Estimated by a model fitted to DFT

Fd-3m YNi2(111) on Im-3m Cs(100) was studied in estimated r²SCAN+rVV10, where its ideal work of separation (W_sep) equals 0.76 J/m².